A fitted model's guesses for real and hypothetical materials.

ML-r2SCAN predicts that YCu11Ni7Ir14 (space group P-4m2) has an ω$_p$ of 3.22 eV.
an ML model of the study of adsorption in HSE06+D4 (starting from r²SCAN's structures) predicts that WV(1 0 0) (space group Cmmm, orthorhombic) has an energy of adsorption of CO from the D4-corrected HSE06 hybrid functional of -3.24 eV.
ML-HSE06 with spin–orbit coupling gives the junction between GaSb and Al$_{0.0625}$Ga$_{0.9375}$Sb, pseudomorphic on Zn$_{0.375}$Cd$_{0.625}$Se(001) (remark: this method failed a lab check) a VBO (GaSb − Al$_{0.0625}$Ga$_{0.9375}$Sb) of 0.02 eV.
ML-HSE06 predicts that the (0001) surface of SiGeO3 (space group R-3) (from the bulk band edges) has an E$_{vac}$ − E$_{VBM}$ of 5.75 eV.
ML-r²SCAN+rVV10 gives amorphous zirconium titanium oxynitride (Ti/(Zr+Ti) = 0.35, N/(N+O) = 0.35) (remark: a learned potential made the glass) a formation energy per atom of -2.85 eV/atom.
ML-r²SCAN on a learned potential's paths predicts that barium diffusion via vacancies in Ba$_2$SrW$_2$O$_9$ (space group C2/c, monoclinic) (ion charge: 2, path: the easiest) has a migration energy of 1.35 eV.
ML-r2SCAN gives Hf$_6$MgOs (space group Pm-3, cubic) a bulk modulus K of 116 GPa.
ML-r²SCAN+D3 predicts that a-Sb–Te (60 at.% Sb and 40 at.% Te) (remark: a learned potential made the glass) has a formation energy per atom of 0.02 eV/atom.